Estimates, from a fitted model

# ML-estimated θ_D [K]
TiGeO4: 675
Ca0.7Sr0.3Pd3P: 235
NdHfGe: 253
La4.9Pr0.1AgPb3: 147
NaMn3SnAs3: 237
PdTi3: 348
WBa2YO6 (P2_1/c): 413
MnAgOsO6: 269